Estimates, from a fitted model

ML-estimated formation enthalpy [eV/at.]:
Ni-Mg-Pb compound Ni2MgPb, -0.12
sodium hafnium silver oxide Na14Hf3Ag2O14, -2.17
SbF5 (antimony pentafluoride), -2.26
CaBi, -0.88
Rh2Se3O10, -0.83
B3S4Br7, -0.44
Cd7As4H2S2O22, -1.50
strontium iron fluoride Sr3Fe2F12, -3.44
BaH5B, -0.48
cesium palladium telluride Cs2PdTe10, -0.37
Ti-Fe-Al compound Ti2FeAl (space group Pm-3m), -0.34
Cd-Sn compound Cd2Sn, -0.01
PdH2 (palladium dihydride), -0.03
sodium silicide NaSi5, -0.04
Ce2Ti2Ru5 (space group R-3m), -0.53
SrVHO4, -2.52
MnCo6O8, -1.43
titanium nickel nitride Ti4Ni2N, -0.84
cesium hafnium chloride CsHf2Cl9, -2.20
Yb-Sc compound YbSc2, -0.06
TiH4Se2O10, -1.31
Cr3AgI9Cl, -0.62
Li-Eu compound Li2Eu, -0.03
Rb3Ga3FeAgO8, -1.84
Mg5P3H, -0.70
Hf-Pt-Cr compound HfPtCr2, -0.42
cadmium bromide CdBr, -0.80
In2Cu, -0.08
barium niobium oxide Ba5Nb5O16, -3.10
Ga3N1.8Ni0.2, -0.50
HfAs0.0582C0.9118, -1.08
praseodymium gold oxide PrAuO3, -2.02